Surrogate-model predictions

Calculations on a hexagonal HfB2 (10-11)/rutile-type IrO2 (100) junction with surrogate r2SCAN+rVV10 yield a work of separation of 4.3 J/m².
Calculations on a TiSi2 (010) (Fddd)/hexagonal Co (10-11) junction with surrogate r2SCAN+rVV10 yield a work of separation of 3.59 J/m².
Calculations on Mg(0001) on AlN(11−20) (wurtzite structure) with surrogate r2SCAN+rVV10 (remark: this method failed its lab check) yield a work of separation of 1.57 J/m².
With surrogate r2SCAN+rVV10, we obtain for an orthorhombic MoO3 (100)/hexagonal WS2 (0001) junction a work of separation of 0.25 J/m².
Calculations on the Ti (0001)/BeO (11−20) (wurtzite type) interface with surrogate r2SCAN+rVV10 (remark: this method failed a lab check: a work of adhesion's change between two substrates) yield a work of separation of 1.91 J/m².
With surrogate r2SCAN+rVV10, we obtain for a tetragonal FePt (101)/orthorhombic ZrSi (010) junction a work of separation of 3.47 J/m².
With surrogate r2SCAN+rVV10, we obtain for a C11b TaNi2 (112)/bct In (110) junction a work of separation of 2.88 J/m².
Calculations on the TiN (001)/Ti-ended CaTiO3 (010) (orthorhombic perovskite type) interface with surrogate r2SCAN+rVV10 (remark: this method failed a lab check: a work of adhesion's change between two substrates) yield a work of separation of 2.15 J/m².
Calculations on an orthorhombic CuTe (001)/NaCl-type ThP (100) junction with surrogate r2SCAN+rVV10 yield a work of separation of 1 J/m².
Calculations on a D03 LaMg3 (110)/cubic YB12 (110) junction with surrogate r2SCAN+rVV10 yield a work of separation of 3.91 J/m².
Calculations on a rhombohedral RbPrSe2 (0001)/wurtzite-stannite Cu2HgSiS4 (010) junction with surrogate r2SCAN+rVV10 yield a work of separation of 0.33 J/m².
With surrogate r2SCAN+rVV10, we obtain for Pm-3m LaMg(110) on R-3c Ni3C(10-14) a work of separation of 3.42 J/m².
Calculations on a hexagonal TiB2 (0001)/chalcopyrite CuAlTe2 (103) junction with surrogate r2SCAN+rVV10 (remark: this method failed a lab check: work of separation) yield a work of separation of 2.9 J/m².
Calculations on a NaCl-type TbAs (100)/face-centered cubic Al (100) junction with surrogate r2SCAN+rVV10 yield a work of separation of 1.33 J/m².
With surrogate r2SCAN+rVV10, we obtain for P63/m Nb3S4(10-10) on Fd-3m Si(110) (remark: this method failed a lab check: work of separation) a work of separation of 1.93 J/m².
Calculations on a tetragonal Mn2Au (110)/rhombohedral PdCoO2 (01-15) junction with surrogate r2SCAN+rVV10 yield a work of separation of 2.89 J/m².